None of the values below was calculated or measured; each is a machine-learned estimate of what the named method would yield. Some random noise has been added.

Applied to a single Hf interstitial with Na substituting for Zr as its nearest neighbour in HfZrO4, surrogate HSE06 gives the neutral-pair binding energy as about 7.71 eV.
We report the surrogate HSE06 neutral-pair binding energy for a vacancy left by a missing N atom next to one Mn atom in place of a host Ga atom in wurtzite GaN as 0.75 eV.
The surrogate HSE06 data give the neutral complex binding energy for the nearest-neighbour configuration of La occupying one Ca site and a vacancy left by a missing Ca atom in CaF2 (Fm-3m) as 6.7 eV.
Within the surrogate HSE06 approximation, the binding energy for Nb occupying one Sc site in the first coordination shell of an extra C atom between lattice sites in bixbyite Sc2O3 (remark: all defects neutral) takes the value 3.9 eV.
In this work, the association energy (energy released on pairing, with all species neutral) for a complex of vanadium substituting for Cd and the Li_i defect at nearest-neighbour separation in zinc-blende CdTe at the surrogate HSE06 level is about 0.71 eV.
The surrogate HSE06 prediction for the neutral complex binding energy of a defect pair in GaAs (F-43m) with Te occupying one As site next to the Fe-on-Ga substitution is 0.5 eV.
If you need the binding energy (separated minus paired, all defects neutral) for the nearest-neighbour configuration of the O_i defect and the Cr_Cd substitutional defect in CdTe, surrogate HSE06 gives 2.9 eV.
